Ar(111)/Pr2O2Se(0001) interface by ML-r²SCAN+rVV10 (remark: this method failed a lab check) => W_sep 0.15 J/m²
Pd5B2(100)/Bi2OS2(001) interface by ML-r²SCAN+rVV10 (remark: this method failed a lab check) => W_sep 1.52 J/m²
Fm-3m Rh(111) on I41/amd ScPO4(100) by ML-r²SCAN+rVV10 (remark: this method failed a lab check) => W_sep 0.94 J/m²
Sr3P4(010)/AuSn4(010) interface by ML-r²SCAN+rVV10 (remark: this method failed a lab check) => W_sep 0.91 J/m²
TiO2(101) (P42/mnm)/ScAl3(100) interface, coincidence cell 2 by ML-r²SCAN+rVV10 (remark: this method failed a lab check) => W_sep 2.11 J/m²
LuTaO4(11-1)/CaBr2(010) interface, coincidence cell 2 by ML-r²SCAN+rVV10 (remark: this method failed a lab check) => W_sep 0.63 J/m²
Fm-3m SrSe(100) on R-3m LiPb(01-12) by ML-r²SCAN+rVV10 (remark: this method failed a lab check) => W_sep 0.61 J/m²
R-3m PdCoO2(0001) on P-3m1 Ag2F(01-11) by ML-r²SCAN+rVV10 (remark: this method failed a lab check) => W_sep 2.83 J/m²
CrB(010)/TiS2(0001) interface by ML-r²SCAN+rVV10 (remark: this method failed a lab check) => W_sep 2.40 J/m²
Rb2PtS2(011)/NaBr(100) interface by ML-r²SCAN+rVV10 (remark: this method failed a lab check) => W_sep 0.31 J/m²
SrPd2(110)/AlAs(110) interface by ML-r²SCAN+rVV10 (remark: this method failed a lab check) => W_sep 1.82 J/m²
Im-3m V(110) on Pm-3m SrTiO3(110) by ML-r²SCAN+rVV10 (remark: this method failed a lab check) => W_sep 2.71 J/m²